Please note that all values here are machine-learned estimates of the indicated method's results, not actual calculations or measurements. Some random noise has been added.

In this work, the solute segregation energy (energy with the dopant at its preferred interface site less that with it in the semiconductor) for Cu at an interstitial site at the Zr$_2$Si/SiGe(001) interface (remark: an idealized interface) at the ML-predicted r2SCAN level is -1.5 eV.
Turning to Sn on the Si sublattice at the Si(001) face beneath a layer of Co (remark: an idealized interface), the ML-predicted r2SCAN minimum segregation energy (interface minus semiconductor interior, at the most favourable site) amounts to -1.22 eV.
With exchange and correlation described by ML-predicted r2SCAN, the interfacial segregation energy (energy at the preferred interface site, taking the semiconductor interior as zero) for the In_Si substitutional defect at the plane of contact between HfGe$_2$ and Si(001) (remark: an idealized interface) is about -1.5 eV.
In this work, the binding energy (positive if they attract) (between neutral defects) for the Be–Sc complex (Be(Ge)–Sc(i)) in zinc-blende SiGe (F-43m, #216, alloy in an ordered configuration) at the ML-predicted HSE06 level is about 2.3 eV.
Q: What is the ML-predicted r2SCAN best-site segregation energy for As on the Ge sublattice sitting between the a-SiO$_2$ film and the Ge(001) surface (remark: an idealized interface; a learned potential made the glass)? A: about -0.4 eV.
With the ML-predicted HSE06 functional, the binding energy of the complex (neutral pair from neutral constituents, positive = bound) for W on Ge's site next to interstitial B in diamond-cubic Ge (Fd-3m) works out to about 2.4 eV.
With the ML-predicted r2SCAN functional, the solute segregation energy (energy with the dopant at its preferred interface site less that with it in the semiconductor) for substitutional N on the Si site located at the Si(110)/Yb boundary (remark: an idealized interface) works out to about -3.4 eV.
According to ML-predicted r2SCAN, the relaxed work of adhesion for an overlayer of Ag(001) on rutile-structured IrO$_2$(101) with H at 12.2 atoms per nm² at the buried interface (remark: not checked against measurements) equals 0.56 J m⁻².
